Compound; Space group; Case; Theory; Remark; Result
Fm-3m SrCl2(110) on R-3m Bi2Te2Se(0001); -; -; ML-r²SCAN+rVV10; this method failed a lab check; interfacial work of separation 0.22 J/m^2
Ti4La6Al2N5; C2/m; -; ML-PBEsol; -; bulk elastic modulus 96 GPa
V2Ni3B2; Fmmm; (311) surface; ML-RPBE; -; RPBE ΔE_ads(*N) -1.49 eV
AlIn3O6; R-3, No. 148; O vacancy hopping, ion charge: -2, path: the easiest; ML-HSE06 on a learned potential's paths; -; migration barrier 0.99 eV
SnSe2(0001) (P-3m1)/ZrCl2(0001) (R3m) interface; -; -; ML-r²SCAN+rVV10 with HSE06 band edges; -; valence band offset ΔE_v (positive if lower in ZrCl2) -1.11 eV
lutetium yttrium oxide glass (Lu0.54Y0.46O1.5); -; -; ML-r²SCAN+rVV10; a learned potential made the glass; elastic modulus (E) 114 GPa
amorphous Ga oxynitride with 5% N; -; -; ML-r²SCAN; a learned potential made the glass; ΔE_f -2.16 eV atom⁻¹
Be5As3 (0001); R-3m, No. 166; -; ML-r²SCAN+rVV10; -; vacuum work function 4.33 eV
Sb5As35S6; Cmcm; -; ML-HSE06; -; estimated bandgap 0.93 eV
SiAlON glass (25.4 at.% Si, 15.6 at.% Al, 28.9 at.% O and 30.1 at.% N); -; -; ML-r²SCAN+rVV10; a learned potential made the glass; elastic modulus (E) 180 GPa
CrZn2C3; Ibam, No. 72; -; ML-HSE06; -; estimated bandgap 0.03 eV
film of Sc3InN(100) (Pm-3m) on CdZnTe2(100) (P-4m2) [zincblende (110)]; -; -; ML-r²SCAN+rVV10 with HSE06 band edges; this method failed a lab check; Schottky barrier to the conduction band 0.35 eV